Estimates for ideal, clean interfaces

{"compound": "monoclinic Ta6S (100)/CsCl-type YAg (110) stack", "method": "ML-r²SCAN+rVV10", "work of separation [J/m2]": 2.6}
{"compound": "orthorhombic AuSn4 (001)/GaSe (0001) (P63/mmc) stack", "method": "ML-r²SCAN+rVV10", "remark": "this method failed a lab check: work of separation", "work of separation [J/m2]": 0.3}
{"compound": "cubic Fe (110)/cubic Pd3Sn (110) stack", "method": "ML-r²SCAN+rVV10", "work of separation [J/m2]": 3.72}
{"compound": "hexagonal TaS2 (0001)/cubic BP (110) stack", "method": "ML-r²SCAN+rVV10", "remark": "this method failed a lab check: work of separation", "work of separation [J/m2]": 0.44}